{"compound": "amorphous Fe–Y–B (73 at.% Fe, 8 at.% Y and 19 at.% B)", "method": "ML-r2SCAN", "remark": "a learned potential made the glass", "formation energy per atom [eV atom⁻¹]": 0.03}
{"compound": "TiNbCuGa", "space_group": "I4̄m2, #119", "method": "ML-r2SCAN", "bulk modulus K [GPa]": 151}
{"compound": "Cu₃TaTeO₃", "space_group": "R3m, #160", "system": "Cuᵢ migration, ion charge: 1, path: the easiest", "method": "ML-HSE06 on a learned potential's paths", "diffusion barrier [eV]": 0.13}
{"compound": "amorphous SiZrLuOx (Si:Zr:Lu = 54:24:22)", "method": "ML-r2SCAN with HSE06's shift", "remark": "a learned potential made the glass; this method failed a lab check", "predicted Tauc gap [eV]": 5.73}
{"compound": "amorphous AlYSiOx (Al:Y:Si = 74:18:8)", "method": "ML-HSE06", "remark": "a learned potential made the glass", "predicted bandgap energy with band tails included [eV]": 5.33}
{"compound": "amorphous Si86Al10B4 oxynitride with 81% N", "method": "ML-r2SCAN", "remark": "a learned potential made the glass", "dielectric constant κ (static)": 8.0}
{"compound": "amorphous As oxynitride with 34% N", "method": "ML-r2SCAN", "remark": "a learned potential made the glass", "formation energy per atom [eV atom⁻¹]": -1.22}
{"compound": "In₀.₅Al₀.₁₈₇₅Ga₀.₃₁₂₅As/Al₀.₉₃₇₅Ga₀.₀₆₂₅As₀.₇₅P₀.₂₅ heterostructure, pseudomorphic on GaAs(001)", "method": "ML-HSE06+SOC", "remark": "this method failed a lab check", "Ec(Al₀.₉₃₇₅Ga₀.₀₆₂₅As₀.₇₅P₀.₂₅) - Ec(In₀.₅Al₀.₁₈₇₅Ga₀.₃₁₂₅As) [eV]": 0.23}
{"compound": "VTe₂/1L-ZrS₃ contact", "method": "ML-r2SCAN+rVV10 with HSE06 band edges", "remark": "this method failed a lab check", "Schottky barrier to the conduction band [eV]": 0.27}
{"compound": "amorphous Al81Ga19 oxynitride with 50% N", "method": "ML-r2SCAN with HSE06's shift", "remark": "a learned potential made the glass; this method failed a lab check", "predicted Tauc gap [eV]": 3.78}
{"compound": "Ca3GeN3", "space_group": "R-3", "method": "ML-r2SCAN", "hole effective mass mp* [m_e]": 1.42}
{"compound": "KNaHfCl₆", "space_group": "P3̄1c, #163", "system": "(101̄0) surface, from the bulk band edges", "method": "ML-r2SCAN+rVV10", "ionisation energy [eV]": 7.54}